Within ML-r2SCAN+U, Sr2HgRhO6 in C2/m, no. 12 (T/K = 300) is found to have a median group velocity of heat-carrying phonons of 2.25 km/s.